Estimated by a model fitted to DFT

Q: What does ML-r2SCAN+rVV10 give for LaNi2(110) on GdGaO3(100) (remark: this method failed a lab check: work of separation)?
A: The work of interfacial separation is 2.21 J m⁻².

Task: estimate the ML-r2SCAN+rVV10 result for Fe(110) bonded to β-NaFeO2-type LiGaO2(010) (remark: this method failed a lab check: a work of adhesion's change between two substrates).
Answer: work of separation (WoS) 2.01 J m⁻²

Task: estimate the ML-r2SCAN+rVV10 result for Tl(10-11) on t-ZrO2(101) (remark: this method failed a lab check: work of separation).
Answer: work of interfacial separation 0.47 J m⁻²

Q: What does ML-r2SCAN+rVV10 give for Li(110) on Mo5Si3(110)?
A: The work of interfacial separation is 2.36 J m⁻².